Learned estimates of DFT results for possibly hypothetical materials (not first-principles results)

AgCoSe₂ in P6₃/mmc by ML-DFT-r2SCAN -> vibrational free energy (600 K) -167 meV/atom
SrLa₄Ga₅ in P4/mmm by ML-DFT-r2SCAN -> rms Fermi velocity 4.98 ×10⁵ m/s